According to ML-HSE06, GaTaF6 (space group P4_2/mcm) has an electronic permittivity of 2.37. According to ML-r2SCAN and r2SCAN+rVV10, CuC6Li2H4SeCl (space group Ima2) has an electronic permittivity of 4.08. According to ML-HSE06, Ba2Ag2FeF12 (space group P-1) has an electronic permittivity of 3.23. According to ML-r²SCAN, Rb2PbZnF6 (space group P3m1) has an electronic permittivity of 2.59. At the ML-HSE06 level, Mg3Ge2O7 (space group Cmc2_1) shows an electronic permittivity of 3.43. According to ML-r²SCAN, In3AsS7 (space group C222_1) has an electronic permittivity by r2SCAN of 7.70. At the ML-HSE06 level, CsLiGd2O4 (space group R3m) shows an electronic permittivity of 3.55. According to ML-HSE06, La2OSeCl2 (space group R-3m) has an electronic permittivity of 4.41. At the ML-HSE06 level, Li2CoGeS4 (space group Pc) shows an electronic permittivity of 4.66. According to ML-HSE06, Ra(ORb)2 (space group P-3m1) has an electronic permittivity of 3.35. At the ML-r2SCAN and r2SCAN+rVV10 level, SnGe2F6 (space group P-421m) shows an electronic permittivity of 3.06. According to ML-HSE06, Y3SiTe6 (space group C2/m) has an electronic permittivity of 7.85. According to ML-r²SCAN, KAlF4 (space group P1) has an electronic permittivity of 1.91. According to ML-r²SCAN, Ce3MgAlS7 (space group P6_3) has an electronic permittivity by r2SCAN of 5.84. According to ML-r²SCAN, Tl5IBr8 (space group I-4) has an electronic permittivity by r2SCAN of 5.46. At the ML-r²SCAN level, Ba2WS4 (space group Pnma) shows an electronic permittivity of 6.74. According to ML-HSE06, Na4Zr4Mn2SiS14 (space group F-43m) has an electronic permittivity of 5.31. At the ML-HSE06 level, KTlRe2O8 (space group Pmn21) shows an electronic permittivity of 2.88. According to ML-r²SCAN, AgPH2Se4 (space group P1) has an electronic permittivity of 5.81. According to ML-r²SCAN, K2GeO3 (space group Cmc21) has an electronic permittivity of 2.62. According to ML-r²SCAN, Y3O2F5 (space group Pnma) has an electronic permittivity of 2.95. According to ML-r²SCAN, NaMgBS3 (space group Cc) has an electronic permittivity by r2SCAN of 3.71. According to ML-r2SCAN and r2SCAN+rVV10, Tl2InBr5 (space group I4mm) has an electronic permittivity of 4.02. According to ML-r²SCAN, TlCaO2Br (space group P2_1/m) has an electronic permittivity of 3.94.